Estimates for ideal, clean interfaces

According to ML-r2SCAN+rVV10, hexagonal Mg(0001)/trigonal MgO2H2(0001) (remark: this method failed a lab check: work of separation) has a work of separation of 0.28 J/m². According to ML-r2SCAN+rVV10, cubic MgPd(100)/cubic NiAl(110) has a work of separation of 3.16 J/m². According to ML-r2SCAN+rVV10, the interface between Ni(111) and Mo-ended Mo2B(001) (remark: this method has passed no lab check, and failed one on pairs that react) has a work of separation of 4.94 J/m². According to ML-r2SCAN+rVV10, HfO2(001) (Pbca)/scheelite-type ZrGeO4(001) has a work of separation of 3.03 J/m². According to ML-r2SCAN+rVV10, orthorhombic MoP2(021)/face-centered cubic Ag(110) has a work of separation of 1.79 J/m². At the ML-r2SCAN+rVV10 level, Pnma Ir2Si(001) on Pm-3m NbRh3(100) shows a work of separation of 4.69 J/m². At the ML-r2SCAN+rVV10 level, P4/mbm YB4(100) on Pm-3m Ti3InN(100) shows a work of separation of 2.7 J/m². At the ML-r2SCAN+rVV10 level, F-43m ZrCoBi(110) on F-43m CuCl(110) shows a work of separation of 1.25 J/m². At the ML-r2SCAN+rVV10 level, P63/mmc Ta3AlC2(0001) on F-43m CdS(111)A (remark: this method failed a lab check: work of separation) shows a work of separation of 2.51 J/m². At the ML-r2SCAN+rVV10 level, cubic TiC(100)/cubic KZnF3(100) (remark: this method failed a lab check: work of separation) shows a work of separation of 1.21 J/m². According to ML-r2SCAN+rVV10, orthorhombic HfTe5(010)/tetragonal Ti4O5(100) has a work of separation of 1.21 J/m². At the ML-r2SCAN+rVV10 level, zircon-type GdVO4(110)/hexagonal ZnO(10-10) shows a work of separation of 0.96 J/m². At the ML-r2SCAN+rVV10 level, tetragonal CoSn2(110)/tetragonal MoSi2(001) shows a work of separation of 2.39 J/m². At the ML-r2SCAN+rVV10 level, rhombohedral Bi(0001)/WC-type MoP(10-10) shows a work of separation of 0.83 J/m². According to ML-r2SCAN+rVV10, tetragonal Ba2OTe(001)/SiO2(110) (I-42d) has a work of separation of 1.62 J/m². At the ML-r2SCAN+rVV10 level, hexagonal Cr2AlC(0001)/trigonal TiTe2(0001) shows a work of separation of 2.08 J/m². At the ML-r2SCAN+rVV10 level, FeB-type ZrGe(010)/C49 ZrSi2(021) shows a work of separation of 2.49 J/m². According to ML-r2SCAN+rVV10, tetragonal SrS2(112)/rhombohedral RbLuO2(0001) has a work of separation of 0.41 J/m². According to ML-r2SCAN+rVV10, Fd-3m YPt2(111) on Pm-3m ZrRu(111) has a work of separation of 3.61 J/m². At the ML-r2SCAN+rVV10 level, P4/mmm MnAl(001) on P4/mbm Mo3B2(110) shows a work of separation of 5.08 J/m². At the ML-r2SCAN+rVV10 level, K(110) on MgTiO3(0001) (ilmenite structure) (remark: this method failed a lab check: a work of adhesion's change between two substrates) shows a work of separation of 1.04 J/m². According to ML-r2SCAN+rVV10, bcc Nb(110)/orthorhombic Ta3N5(110) (remark: this method failed a lab check: work of separation) has a work of separation of 3.2 J/m². According to ML-r2SCAN+rVV10, P4/nmm LaOBr(001) on Pm-3m KZnF3(110) has a work of separation of 0.63 J/m². At the ML-r2SCAN+rVV10 level, face-centered cubic Ni(100)/rhombohedral Al2O3(01-12) (remark: this method failed a lab check: work of separation) shows a work of separation of 1.84 J/m². At the ML-r2SCAN+rVV10 level, NaCl-type TbTe(100)/M-LiTa3O8(010) (remark: this method failed a lab check: work of separation) shows a work of separation of 1.04 J/m². At the ML-r2SCAN+rVV10 level, hexagonal LaCu2(0001)/rutile RuO2(100) shows a work of separation of 4.18 J/m². At the ML-r2SCAN+rVV10 level, P63/mmc Nb2AlC(0001) on Pm-3m YbIn(100) shows a work of separation of 3.34 J/m². At the ML-r2SCAN+rVV10 level, bcc Li(110)/monoclinic Ta2Se3(10-1) shows a work of separation of 1.46 J/m². At the ML-r2SCAN+rVV10 level, cubic TiW(100) [bcc (100)]/cubic MgS(100) (remark: this method failed a lab check: work of separation) shows a work of separation of 1.56 J/m². At the ML-r2SCAN+rVV10 level, AlB2-type YbSi2(11-20)/cubic SrS(100) (remark: this method failed a lab check: work of separation) shows a work of separation of 0.76 J/m². At the ML-r2SCAN+rVV10 level, orthorhombic CaTi2O4(010)/CaCu5-type ThIr5(11-21) shows a work of separation of 2.91 J/m². According to ML-r2SCAN+rVV10, hexagonal CdSe(11-20)/B1 KI(110) has a work of separation of 0.25 J/m².